Estimates, from a fitted model

For each compound: ML-estimated lattice constant a [Angstrom]; ML-estimated thermal expansion coefficient [10⁻⁶/K]
Na2AlH4BrO4 (P4/nmm, #129): 7.97, 21.2
CeP2Ru2 (I4/mmm): 3.965, 12.3
Yb1.13Rh0.08Se2 (P-3, #147): 8.54, 13.8
Rb0.2Cs0.8F (Fm-3m, #225): 7.34, 32.0
Mn0.26Ir0.74O2 (P42/mnm): 4.619, 4.6
Re3Br7O7 (P31c, #159): 8.12, 28.7
Cs2SnGeCu6 (Pm-3m): 6.121, 21.9
MgAs2 (P43212, #96): 6.76, 5.6
Cr2CCl2O3 (P4/mbm, #127): 5.568, 11.6
Na2Ni12P7 (P-6): 9.40, 13.7
Na2As2Ru2O (I4/mmm): 4.350, 19.9
La2InN (P63/mmc): 4.332, 11.8
NiSnB1.92N0.08O6 (R-3): 4.904, 7.7
DyGa0.06Tl0.94Pd (P-62m, #189): 8.03, 14.9
TbGeCoRu (Fm-3m, #225): 6.80, 10.3
Cu2Cr3C (P4132): 7.04, 11.9